Approximate values: calculated results with some random noise added.

The entry for the La0.5Bi0.5InO3–Ba0.5Sr0.5HfO3 heterointerface grown on Ba0.5Sr0.5HfO3(001) records the approximate dielectric-dependent hybrid+SOC E_v(La0.5Bi0.5InO3) - E_v(Ba0.5Sr0.5HfO3) as about 1.14 eV.
The approximate r2SCAN with HSE06 band edges result for the Schottky barrier Φ_p of the VRh3/GaN (0001) contact (remark: this method failed its lab check) is about 2.16 eV.
Using approximate r2SCAN+rVV10 with HSE06 band edges, we find that the E_c(PbI2) - E_c(In2Se3-down) for PbI2/In2Se3-down bilayer is about -0.34 eV.
Estimated energy of segregation from the bulk for a substitutional arsenic impurity at the amorphous-Ti0.50Si0.50-on-Si contact (sample 7, atomic plane 2, Si site 1, first shell of 1 Ti and 4 Si) (approximate r2SCAN (VASP, relaxed)): about -0.1 eV.
In approximate r2SCAN, the free energy change per solute atom on segregation from the bulk to grain boundaries associated with the C impurity in Co at T = 750 K is -1.16 eV.
At the approximate r2SCAN level, the E(solute in Si) − E(solute in Si0.75Ge0.25) for the Cu interstitial at the interface between the Si layer and the underlying Si0.75Ge0.25(001) (1.66×10¹⁴ per cm²) (remark: the alloy is an ordered stand-in) is about 0.01 eV.
The value we adopt for the approximate r2SCAN highest saddle-point energy for solute jumps of Si migration by the vacancy mechanism in In2O3 (Ia-3, bixbyite, on In's site, paired with a vacancy of In, charge -2) is 2.1 eV.
Note that the approximate r2SCAN with HSE06 band edges Schottky barrier Φ_p for the Rh2P/AlAs (001) contact (remark: this method failed its lab check) is 0.71 eV.
Entry for iron hopping between interstitial positions in ZnO (q=+2, unpaired electrons: 4): approximate HSE06 migration barrier within the (0 0 1) plane = about 0.76 eV.
The short answer is that the approximate HSE06 energy to transfer the dopant from the AlN interior to the interface for the fluorine interstitial at the interface between AlN and the GaN(0001) substrate (2.85×10¹⁴ per cm²) is 0.36 eV.
The table lists the approximate r2SCAN+rVV10 with HSE06 band edges E_c(MoSSe) - E_c(HfSe2) for MoSSe/HfSe2 bilayer as 0.65 eV.
Question: For Ga in place of Ge or Si at the interface of Ge on Si(001) (1.69×10¹⁴ per cm²), what is the impurity energy at the interface relative to the Ge interior in approximate r2SCAN? Answer: 0.1 eV.
In this work, the E_c(ZnSiN2) - E_c(BAs) for Pna21 ZnSiN2(010) on F-43m BAs(110) at the approximate r2SCAN+rVV10 with HSE06 band edges level is 0.41 eV.
Property: highest saddle-point energy for solute jumps; system: diffusion of the F_O-V_O complex in hexagonal BeO (No. 186, wurtzite, q=+3) (remark: The guest and the vacancy have formal charges of one sign, so they may repel, and be kept together only by the definition); approximate HSE06 value: 1.61 eV.
Our approximate r2SCAN+rVV10 with HSE06 band edges estimate of the E_v(InSe) - E_v(BiI3) for BiI3/InSe bilayer (remark: this method failed a lab check: barrier for holes) is about 0.1 eV.
The binding energy (Fermi level at the conduction band minimum, positive = bound) for the silicon–tin complex (SiGa–SnGa) in monoclinic InGaZnO4 (No. 10, an ordered alloy), according to approximate HSE06, is about -0.3 eV.
